| compound | space group | system | theory | remark | result |
|---|---|---|---|---|---|
| Ca2Co4InGe3 | P-4m2, #115 | - | ML-r²SCAN | - | plasma frequency ωp 2.19 eV |
| Li3La6MgIn3Se16 | R3c | temperature: 300 | ML-r²SCAN | - | isotope-pure κph at T = 300 K, averaged over directions (BTE, r2SCAN) 0.78 W/m·K |
| AgAlCr4S8(103) slab | I-42m, #121 | - | ML-r²SCAN | - | γ_surf 0.84 J/m2 |
| CaLaCuTeS2 | Cmcm, #63 | - | ML-r²SCAN+rVV10 | - | estimated VBM–CBM gap 1.08 eV |
| amorphous Ge–As–Te–Se (15 at.% Ge, 4 at.% As, 25 at.% Te and 56 at.% Se) | - | - | ML-r²SCAN+rVV10 | a learned potential made the glass | Young modulus 15.2 GPa |
| LuSi on diamond(001) | - | - | ML-r²SCAN | - | areal energy density of the interface 3.78 J/m2 |
| KGd(CO3)F2 | Fddd, #70 | - | ML-r²SCAN | - | bulk modulus B0 66 GPa |
| Fm-3m Li2O(111)/Fd-3m Si(110) stack, coincidence cell 4 | - | - | ML-r²SCAN+rVV10 | this method failed a lab check | work of separation per unit area 0.38 J/m2 |
| PbTiO3/Sr0.5Pb0.5HfO3 heterojunction (substrate: CaTiO3(001)) | - | - | an ML model of a dielectric-dependent hybrid with spin–orbit coupling | this method failed a lab check | band offset CBM(Sr0.5Pb0.5HfO3) − CBM(PbTiO3) 1.18 eV |
| RuAl(110) on ScPO4(100) (zircon structure) | - | - | ML-r²SCAN+rVV10 | this method failed a lab check | interface separation energy 0.77 J/m2 |
| R-3m YOF(0001)/C2/m Ni3Sn4(100) stack | - | - | ML-r²SCAN+rVV10 | this method failed a lab check | work of separation per unit area 0.62 J/m2 |
| TlHg2As3F18 | P-1, #2 | vacancy on the fluorine sublattice (VF) | ML-DD-RSH-CAM | further charges may be stable | transition level ε(-/0) measured from the VBM 5.39 eV |
| amorphous SiYTiLaOx (Si:Y:Ti:La = 83:9:4:4) | - | - | ML-r²SCAN | a learned potential made the glass | formation energy per atom (ΔEf) -3.03 eV per atom |
| Sb4PS7 | P-3m1, #164 | - | ML-rev-vdW-DF2 | - | estimated VBM–CBM gap 0.00 eV |
| bcc elemental terbium | - | single ruthenium impurity atom | ML-r²SCAN | - | ΔH_sol (elemental solute reference) 0.05 eV |
| Sr2InReO6 | P21/c, #14 | - | ML-r²SCANh | - | electronic part of the relative permittivity (εel) 4.89 |
| YTi4AlO10F2 | P-1 | - | ML-r²SCAN+D4 | - | bulk modulus B0 162 GPa |
| Pd6Sn4BrTe | C2221, #20 | - | ML-r²SCAN, quasi-harmonic to first order | - | αV/3 at 300 K (r2SCAN) 15.1 ppm/°C |
| Bi3Nb3O11(111) slab | Pn-3, #201 | - | ML-r²SCAN | - | γ_surf 0.65 J/m2 |
| Zn2GaSbP6Ru2O24 | I4/mmm, #139 | - | ML-r²SCAN | - | electronic part of the relative permittivity (εel) 3.64 |
| GaS monolayer/Mg(10-10) | - | - | ML-r²SCAN+rVV10 with HSE06 band edges | this method failed a lab check | n-type Schottky barrier height 0.35 eV |
| β-In0.25Ga1.75O3/β-Al0.25In0.25Ga1.5O3 on β-In0.25Ga1.75O3(001) | - | - | an ML model of a dielectric-dependent hybrid with spin–orbit coupling | this method failed a lab check | band offset CBM(β-Al0.25In0.25Ga1.5O3) − CBM(β-In0.25Ga1.75O3) 0.15 eV |
| Sc8Sn3Te4S | Cm, #8 | - | ML-r²SCAN | - | shear modulus μ 40.4 GPa |
| ScSiS2N | Pna21, #33 | - | ML-r²SCAN | - | bulk modulus B0 76 GPa |
| InAlP2(110) contacted by YPt2 | - | - | ML-r²SCAN with HSE06 band edges | this method failed a lab check | n-type Schottky barrier height 1.01 eV |
| amorphous Ge49Sb9As18Se24 | - | - | ML-r²SCAN+rVV10 | a learned potential made the glass | gravimetric density 5.09 g/cm3 |
| Tb5Tm5As8S2 | I4/m, #87 | - | ML-r²SCAN | - | shear modulus μ 61 GPa |
| Sn(100)/anti-rutile-type Ti2N(101) interface | - | - | ML-r²SCAN+rVV10 | this method failed a lab check | interface separation energy 2.40 J/m2 |
| Er12Os7(0001) slab | P-3, #147 | - | ML-r²SCAN | - | γ_surf 1.24 J/m2 |
| Ba2NpTiO6 | Fm-3m | - | ML-r²SCAN | - | bulk modulus B0 154 GPa |
| TiSnO3 | I4, #79 | - | ML-HSE | - | estimated VBM–CBM gap 2.41 eV |
| Ba3Al4O9 | P-1, #2 | substitutional rubidium on the barium site (RbBa), in the growth that favours it most | ML-r²SCAN with HSE06 band edges | further charges may be stable | midgap formation energy 0.32 eV |